Neural-network predictions for possibly hypothetical materials (not calculations).

ML-HSE06 with spin–orbit coupling predicts that the Cd0.875Mg0.125S0.8125Se0.1875/CdMgS (56.25% Cd) interface, coherently strained to (001)-oriented ZnTe has an estimated energy gap of Cd0.5625Mg0.4375S of 2.63 eV.
ML-r2SCAN gives TiNb4In6Ga3SiAg14 [C2] a ρλ product along the least favorable axis of 44.7 ×10⁻¹⁶ Ω m².
ML-r2SCAN predicts that Sc2Hf3N5 [C2/m] has a negative ratio of transverse to axial strain of 0.206.
ML-r²SCAN+U predicts that InTiO6 [P-1] has a mh* (DOS) of 7.9 mₑ.
ML-r2SCAN predicts that Mg4Sn3O10 [I4/mmm] has a mean LO phonon frequency ωLO of 62.9 meV.
ML-r2SCAN gives TiNbWZn [P4mm] an elastic stiffness constant C33 of 210 GPa.
ML-r2SCAN gives Hf3Ni2PtGa3 [P-62m] an interband imaginary permittivity ε″ at 0.5 eV of 12.0.
ML-r2SCAN gives Ta0.56Sc0.22P0.22 metallic glass (remark: a learned potential made the glass) an average coordination number Z of 11.8.
ML-r²SCAN and HSE06 predicts that Yb3GaO6 [Cmc21] has a highest shear-mode piezoelectric charge coefficient of 3.4 pC/N.
ML-r2SCAN predicts that BaSn2Bi [P1] has an unscreened intraband plasma energy of 2.08 eV.
ML-r²SCAN+rVV10 predicts that Sc2GeSe [Cmmm] has an interband imaginary permittivity ε″ at 3 eV of 10.0.
ML-r²SCAN+rVV10 shifted to the HSE06 gap gives La2SeS2 [Immm] a direct absorption onset at α = 1 μm⁻¹ of 3.26 eV.
ML-r2SCAN predicts that Sc5Ag30Pd2Au3 [P4/mmm] has a smallest intraband plasma frequency of 3.65 eV.
ML-r2SCAN gives BaHf15Ti3Sn5Ir [P4mm] an unscreened intraband plasma energy of 2.78 eV.
ML-r2SCAN predicts that Cu4PdAu [F-43m] has a cohesion energy of 3.89 eV atom⁻¹.
ML-r²SCAN+U+rVV10 shifted to the HSE06 gap gives Li2HgI4 [I-42m] a direct absorption onset at α = 1 μm⁻¹ of 3.01 eV.
ML-r2SCAN predicts that Cs2VF8 [C2/m] has an elastic stiffness constant C33 of 30 GPa.
ML-r2SCAN gives Ga4Co3Pt8Au [P4/mbm] a DFT+SOC formation energy of -0.35 eV atom⁻¹.
ML-r2SCAN predicts that Ni5Ag [Cmmm] has a relative change in magnetic moment per unit volumetric strain, (dM/M)/(dV/V) of 0.98.
ML-r²SCAN with spin–orbit coupling predicts that BiTiTaO6 [P-31c] has an energy separation of the spin-split valence bands of 0.00 meV.
ML-r²SCAN+rVV10 predicts that the (001) surface of Y3Hf5Th2Sb3Te2 [I-4m2] has a mean in-plane tensile surface stress of 0.48 N/m.
ML-r2SCAN gives Zr2GeO6 [Pbcn] a cell volume per atom of 10.9 Å³ per atom.
ML-r2SCAN predicts that Cs2NbCl5F [I4mm] has a widest phononic band gap of 162 1/cm.
ML-r2SCAN predicts that SrAuSn2 [P2_1/m] has a DFT+SOC formation energy of -0.61 eV atom⁻¹.